Estimated by a model fitted to DFT

- Ni₃S₂(101̄1) [R32]/PrOI(001) [P4/nmm] interface: ML-estimated r2SCAN+rVV10 (remark: this method failed a lab check: work of separation) work of separation per unit area 0.5 J m-2
- ZrW₂(110) [Fd3̄m]/Ga₂AsP(100) [P4̄m2] [zincblende (110)] interface: ML-estimated r2SCAN+rVV10 (remark: this method failed a lab check: work of separation) work of separation per unit area 3.6 J m-2
- F-43m AlP(111)A on R-3m TlErS2(0001): ML-estimated r2SCAN+rVV10 work of separation per unit area 0.5 J m-2
- P4/nmm BaHBr(001) on F-43m InSb(100): ML-estimated r2SCAN+rVV10 work of separation per unit area 0.5 J m-2
- P42/mnm RuO2(110) on F-43m ZnTe(100): ML-estimated r2SCAN+rVV10 (remark: this method failed a lab check: work of separation) work of separation per unit area 1 J m-2
- SrY₂O₄(001) [Pnma]/Li₃Sb(100) [Fm3̄m] interface: ML-estimated r2SCAN+rVV10 work of separation per unit area 1.2 J m-2
- W₅Si₃(101) [I4/mcm]/YGe(001) [Cmcm] interface: ML-estimated r2SCAN+rVV10 work of separation per unit area 2.8 J m-2
- RuO₂(101) [P4₂/mnm]/BaS₃(100) [P4̄2₁m] interface: ML-estimated r2SCAN+rVV10 (remark: this method failed a lab check: work of separation) work of separation per unit area 0.7 J m-2
- V₃Si(100) [Pm3̄n]/Ta₅N₆(101̄0) [P6₃/mcm] interface: ML-estimated r2SCAN+rVV10 work of separation per unit area 4.7 J m-2
- CuPN₂(101) [I4̄2d]/BP(100) [F4̄3m] interface: ML-estimated r2SCAN+rVV10 work of separation per unit area 3.6 J m-2
- CuAu₃(100) [Pm3̄m]/RbTbSe₂(101̄1) [R3̄m] interface: ML-estimated r2SCAN+rVV10 (remark: this method failed a lab check: work of separation) work of separation per unit area 0.9 J m-2
- CdS(112̄0) [P6₃mc]/TiP₂S₆(110) [Fdd2] interface: ML-estimated r2SCAN+rVV10 work of separation per unit area 0.3 J m-2